Machine-learning estimates, not calculations

We ran surrogate r2SCAN+rVV10 on Pm-3m MgPd(110) on top of P6/mmm tantalum diboride (10-11) and found that its work of interfacial separation is 2.6 J/m^2. When Pm-3m YAg(110) on top of Pbcn divanadium carbide (110) is calculated with surrogate r2SCAN+rVV10, the work of interfacial separation is 3.3 J/m^2. When I4/mmm Gd2BiO2(101) on Pm-3n Nb3Au(100) is calculated with surrogate r2SCAN+rVV10, the work of interfacial separation is 2.5 J/m^2. We ran surrogate r2SCAN+rVV10 on Ca(111) on Zr-ended SrZrO3(010) (orthorhombic perovskite structure) (remark: this method failed a lab check: a work of adhesion's change between two substrates) and found that its work of separation (WoS) is 1.2 J/m^2. We ran surrogate r2SCAN+rVV10 on Im-3m iron(110) on top of Cmcm V2B3(010) and found that its work of interfacial separation is 5 J/m^2. We ran surrogate r2SCAN+rVV10 on I4/mcm dizirconium silicide (211) on top of Pm-3m PrHg(100) and found that its work of interfacial separation is 2.4 J/m^2. We ran surrogate r2SCAN+rVV10 on RuAl(110) on NiSi(111) (MnP structure) (remark: this method has passed no lab check, and failed one on pairs that react) and found that its work of separation (WoS) is 4.2 J/m^2. We ran surrogate r2SCAN+rVV10 on Fm-3m silver(100) on top of I4/mmm SrGa4(112) and found that its work of interfacial separation is 1.6 J/m^2. When P-6m2 zirconium monotelluride (10-11) on top of P63/mmc Zr2InN(10-10) is calculated with surrogate r2SCAN+rVV10, the work of interfacial separation is 1.3 J/m^2. When P63/mcm Y5Ge3(10-10) on P6/mmm TaB2(10-11) is calculated with surrogate r2SCAN+rVV10, the work of interfacial separation is 3 J/m^2. When P4/mmm platinum manganese (101) on top of Fm-3m scandium monoselenide (100) is calculated with surrogate r2SCAN+rVV10, the work of interfacial separation is 1.9 J/m^2. We ran surrogate r2SCAN+rVV10 on Pmmn Ag3Sn(001) on top of P6/mmm hafnium diboride (10-11) and found that its work of interfacial separation is 2.1 J/m^2. When P-1 HZO(001) [baddeleyite (001)] on top of P-31m calcium metaantimonate (10-12) is calculated with surrogate r2SCAN+rVV10, the work of interfacial separation is 1.6 J/m^2. We ran surrogate r2SCAN+rVV10 on the aluminum(111)/potassium tantalate (110) interface (remark: this method failed a lab check: a work of adhesion's change between two substrates) and found that its work of separation (WoS) is 1.1 J/m^2. We ran surrogate r2SCAN+rVV10 on P42/mnm magnesium tantalate (100) on top of P2/c zinc tungstate (010) and found that its work of interfacial separation is 0.9 J/m^2. When Pm-3m BaNbO3(110) on top of P63/mmc indium monoselenide (0001) is calculated with surrogate r2SCAN+rVV10 (remark: this method failed a lab check: work of separation), the work of interfacial separation is 0.4 J/m^2. We ran surrogate r2SCAN+rVV10 on Cmc21 potassium trisulfide (010) on top of I-42d CuBS2(101) and found that its work of interfacial separation is 0.7 J/m^2. We ran surrogate r2SCAN+rVV10 on I4/mmm SnF4(001) on Fm-3m SnTe(100) and found that its work of interfacial separation is 0.3 J/m^2. When Pm-3m ErMg(111) on top of Pm-3m YMg(100) is calculated with surrogate r2SCAN+rVV10, the work of interfacial separation is 2.2 J/m^2. When Cmcm Fe3Al2Si4(021) on top of P21/c tantalum oxynitride (11-1) is calculated with surrogate r2SCAN+rVV10 (remark: this method failed a lab check: work of separation), the work of interfacial separation is 2.2 J/m^2. We ran surrogate r2SCAN+rVV10 on Cmcm HfSi2(010) on R-3c Fe2O3(01-12) (remark: this method failed a lab check: work of separation) and found that its work of interfacial separation is 2.8 J/m^2. When Pm-3m ScPt3(100) on top of Pm-3m BaMoO3(100) is calculated with surrogate r2SCAN+rVV10, the work of interfacial separation is 2.9 J/m^2. When I4/mcm Hf2Si(001) on Cmcm Nb2B3(010) is calculated with surrogate r2SCAN+rVV10, the work of interfacial separation is 4.7 J/m^2. When Fm-3m gold(111) on top of I-4 Ti3Ge(101) is calculated with surrogate r2SCAN+rVV10, the work of interfacial separation is 3.4 J/m^2. We ran surrogate r2SCAN+rVV10 on Cmc21 potassium triselenide (110) on top of Ibam Ba2ZnAs2(110) and found that its work of interfacial separation is 0.9 J/m^2. When Pm-3m LuMg(111) on top of R-3 zinc metatitanate (0001) is calculated with surrogate r2SCAN+rVV10 (remark: this method failed a lab check: work of separation), the work of interfacial separation is 3.7 J/m^2. When P-3m1 TiSe2(0001) on P63/mmc Tb(0001) is calculated with surrogate r2SCAN+rVV10, the work of interfacial separation is 2.6 J/m^2. We ran surrogate r2SCAN+rVV10 on P4/nmm SmSF(001) on top of P4/nmm bismuth oxyiodide (001) and found that its work of interfacial separation is 0.4 J/m^2. We ran surrogate r2SCAN+rVV10 on Fm-3m iridium(100) on top of P63/mcm Hf5Si3(0001) and found that its work of interfacial separation is 5.4 J/m^2. When Pm-3m YMg(110) on top of P63/mmc titanium silicon carbide (0001) is calculated with surrogate r2SCAN+rVV10, the work of interfacial separation is 3.2 J/m^2. We ran surrogate r2SCAN+rVV10 on P4/mmm titanium aluminide (110) on top of Fd-3m TiW(100) [bcc (100)] and found that its work of interfacial separation is 3.3 J/m^2. We ran surrogate r2SCAN+rVV10 on R-3m RbSmS2(0001) on top of R-3m RbTbSe2(11-20) and found that its work of interfacial separation is 0.4 J/m^2.